| formula | space group | method | result |
|---|---|---|---|
| Y₃RuO₇ | No. 20 | ML-r2SCAN and HSE06 | electronic contribution to the dielectric constant 4.92 |
| MgGa₃SnP₅ | No. 1 | ML-DFT-r2SCAN | electronic dielectric permittivity ε_el (r2SCAN meta-GGA) 9.1 |
| MnVMo₃W₃Se₁₆ | No. 2 | ML-DFT-r2SCAN | electronic dielectric permittivity ε_el (r2SCAN meta-GGA) 14.6 |
| ScAlTeO₆ | No. 163 | ML-DFT-r2SCAN | electronic dielectric permittivity ε_el (r2SCAN meta-GGA) 3.82 |
| ScSI | No. 62 | ML-DFT-HSE06 | electronic contribution to the dielectric constant 5.38 |
| BaAs₂Se₄ | No. 1 | ML-DFT-HSE06 | electronic contribution to the dielectric constant 7.14 |
| Ca₃Co(SO₄)₂(OH)₆·3H₂O | No. 194 | ML-r2SCAN+U and HSE06 | electronic contribution to the dielectric constant 2.48 |
| CHNaN₂ | No. 19 | ML-r2SCAN and r2SCAN+rVV10 | electronic contribution to the dielectric constant 2.50 |
| Tl₃ErSe₃ | No. 52 | ML-DFT-HSE06 | electronic contribution to the dielectric constant 8.7 |
| Mg₃WO₆ | No. 148 | ML-DFT-HSE06 | electronic contribution to the dielectric constant 3.66 |
| CaLaAlO4 | I4mm | ML-DFT-HSE06 | electronic contribution to the dielectric constant 3.81 |
| K₅WO₄N | No. 36 | ML-DFT-HSE06 | electronic contribution to the dielectric constant 2.76 |
| MgRuSe₄ | No. 14 | ML-DFT-HSE06 | electronic contribution to the dielectric constant 10.7 |
| SnBiF₅ | No. 12 | ML-DFT-HSE06 | electronic contribution to the dielectric constant 3.21 |
| Rb₂LiTaO₄ | No. 20 | ML-r2SCANh | electronic contribution to the dielectric constant 2.60 |
| SrNi₂V₂O₈ | No. 110 | ML-DFT-HSE06 | electronic contribution to the dielectric constant 4.10 |